None of the values below was calculated or measured; each is a machine-learned estimate of what the named method would yield. Some random noise has been added.

With exchange and correlation described by estimated r2SCAN, the work of separation (relaxed separated slabs minus the joined interface, per unit area, with the impurity on its preferred side) for the Ir(001)/ZrSiO4(100) (zircon type) boundary decorated with 11.0 atoms/nm² of C (remark: not checked against measurements) is 0.33 J/m2.
Density functional theory with estimated r2SCAN puts the interfacial work of separation for the Cr(110)/Y2O3(110) (bixbyite type) interface with 5.1e14 atoms/cm² of O (remark: not checked against measurements) at 0.98 J/m2.
The interfacial work of separation obtained with estimated r2SCAN for MoO2(100) (tugarinovite type) covered first with 4.9e14 atoms/cm² of Cl and then with Pd(111) (remark: not checked against measurements) is 0.5 J/m2.
For Ru(0001) on TaB(111) (CrB type) with Cl at an areal density of 6.6 nm^-2 trapped beneath the film (remark: not checked against measurements), the estimated r2SCAN relaxed interfacial work of separation is 0.2 J/m2.
If you need the relaxed separation energy per unit area for Nb(110) on V2C(111) (ζ-Fe2N type) with 7.8e14 S atoms per square centimetre trapped beneath the film (remark: not checked against measurements), estimated r2SCAN gives about 2.01 J/m2.
Note on the Al(111)/Nb-terminated NbB2(0001) (aluminium diboride type) stack with 13.7 S atoms per square nanometre between the layers (remark: this method has passed no lab check, and failed one on pairs that react): film-substrate work of separation (including relaxation, with the impurity remaining on the surface where it is more stable) with estimated r2SCAN+rVV10 is 1.6 J/m2.
Estimated r2SCAN predicts the interfacial work of separation (both surfaces relaxed, impurity retained by the one that binds it more strongly) for the Mo(110)/TiN(110) (rock salt type) interface after the addition of Cl impurities at 9.2e14 cm⁻² (remark: not checked against measurements) to be 1.2 J/m2.
Density functional theory with estimated r2SCAN+rVV10 puts the work of separation for the Ru(0001)/MoN(10-10) (δ-MoN type) interface after the addition of 1.2e15 atoms/cm² of Cl (remark: this method has passed no lab check, and failed one on pairs that react) at 3.17 J/m2.
For reference, the estimated r2SCAN relaxed film-substrate work of separation for Ti(0001) on Ga-terminated Ti2GaC(0001) (211 MAX type) with F at an areal density of 14.1 nm^-2 where the two meet (remark: not checked against measurements) is about 0.05 J/m2.
We consider Ru(0001) on Zr-terminated CaZrO3(010) (orthorhombic perovskite type) with 1.1e15 atoms/cm² of C trapped beneath the film (remark: not checked against measurements), for which the estimated r2SCAN relaxed separation energy per unit area is 1.2 J/m2.
Applied to a film of Pt(111) on CaF2(111) (fluorite type) with H at 3.4 atoms per nm² at the interface (remark: not checked against measurements), estimated r2SCAN gives the relaxed work of separation (cost per unit area of detaching the film, with the impurity on the more favourable face) as 0.30 J/m2.
Modelling an overlayer of TiAl(101) on HfO2(210) (polar orthorhombic hafnia structure) with an amount of Al equivalent to 0.38 ML at the buried interface (remark: not checked against measurements) with estimated r2SCAN, one finds that the relaxed work of adhesion is 1.6 J/m2.
In the estimated r2SCAN+rVV10 description of a film of Au(001) on NaCl(001) (rock salt type) with 1.2e15 atoms/cm² of O at the interface (remark: this method failed a lab check: a work of adhesion's change between two substrates), the interfacial work of separation (both surfaces relaxed, impurity retained by the one that binds it more strongly) is about 0.4 J/m2.
System: a film of CuAu(101) on WSi2(101) (molybdenum disilicide type) with 9.3 H atoms per square nanometre at the interface (remark: this method has passed no lab check, and failed one on pairs that react); functional: estimated r2SCAN+rVV10; work of separation (relaxed, with the impurity staying on whichever surface gives the lower energy): about 1.8 J/m2.
We consider Rh(111) on Al2O3(0001) (corundum structure) with H at 11.5 atoms per nm² between them (remark: not checked against measurements), for which the estimated r2SCAN impurity-modified work of separation is 0.6 J/m2.
